MgCdS2 (Pna21) | ML-r2SCAN | maximum piezoelectric strain constant in shear: 14.2 pC/N
orthorhombic Br5CaK2Li (No. 36) | ML-r2SCAN+rVV10 and r2SCAN | maximum piezoelectric strain constant in shear: 12.5 pC/N
orthorhombic Al4As3P (No. 25) | ML-r2SCAN+rVV10 and r2SCAN | maximum piezoelectric strain constant in shear: 0.70 pC/N
V2Ru2SbAs (Pm) | ML-r2SCAN | maximum piezoelectric strain constant in shear: 29.3 pC/N
BaSiIrO6 (P312) | ML-r2SCAN and HSE06 | maximum piezoelectric strain constant in shear: 8.7 pC/N
cubic In4Se8Si (No. 216) | ML-r2SCAN and PBEsol+U | maximum piezoelectric strain constant in shear: 7.7 pC/N
trigonal BaMoO6Ru (No. 149) | ML-r2SCAN and HSE06 | maximum piezoelectric strain constant in shear: 10.2 pC/N
Ag2CdGeS2Se2 (C2) | ML-r2SCAN+rVV10 and r2SCAN | maximum piezoelectric strain constant in shear: 19.3 pC/N